{"formula": "LiTlAs2O7", "sg": "P21", "xc": "ML-DFT-r2SCAN", "hole mass [m_e]": 5.8}
{"formula": "Ga0.4375In0.5625As–CdTe0.25S0.75 heterointerface, (001) orientation, at the in-plane lattice constant of GaSb", "xc": "ML-HSE06 with spin–orbit coupling", "remark": "this method failed a lab check", "hole barrier from the first layer into the second [eV]": 0.75}
{"formula": "Gd2YH6S6Cl3", "sg": "C2/m", "xc": "ML-r2SCAN+rVV10", "shear modulus [GPa]": 10.9}
{"formula": "Ba3SrLaAgSe9", "sg": "Cmcm", "xc": "ML-r2SCAN+rVV10", "mean electron mass [m_e]": 0.52}
{"formula": "ordered MgTe0.5Se0.5", "sg": "R3m", "xc": "ML-DFT-HSE06", "electronic permittivity": 4.65}
{"formula": "Fd-3m ZrW2(110) on R3m Ga3PO7(11-20)", "xc": "ML-r2SCAN+rVV10 with HSE06 band edges", "remark": "this method failed a lab check", "electron barrier [eV]": 0.92}
{"formula": "Ta2Ge2SbOF13", "sg": "R-3", "xc": "ML-DFT-r2SCAN", "static permittivity": 13.0}
{"formula": "monolayer PdS2 on IrO2(110)", "xc": "ML-r2SCAN+rVV10", "unrelaxed work of separation [J/m²]": 0.80}
{"formula": "KTl3Cu4O4", "sg": "Cm", "xc": "ML-r2SCAN+rVV10", "energy of formation [eV/atom]": -0.74}
{"formula": "zirconium(IV) selenide", "sg": "P-3m1", "case": "substitutional fluorine impurity at the selenium site (F_Se)", "xc": "ML-r2SCAN+rVV10 with HSE06 band edges", "remark": "further charges may be stable", "transition level above valence band (+1/0) [eV]": 0.94}
{"formula": "(10-11)-oriented Ca2Hf3O8 surface", "sg": "R-3m", "xc": "ML-DFT-r2SCAN", "ionization energy [eV]": 5.87}
{"formula": "Ba3AlHO4", "sg": "I4/mcm", "xc": "ML-r2SCAN+rVV10", "energy of formation [eV/atom]": -2.77}